ML estimates (not first-principles results):

ML-DFT-HSE06 run on melt-quenched amorphous SiO2-Al2O3-Sc2O3 (20.4 mol% Al2O3 and 7 mol% Sc2O3, balance SiO2) (remark: a learned potential made the glass) finished: predicted gap with tail states = 5.66 eV
ML-DFT-HSE06 run on melt-quenched amorphous Sb42Se58 (remark: a learned potential made the glass) finished: predicted Eg (without band tails) = 1.76 eV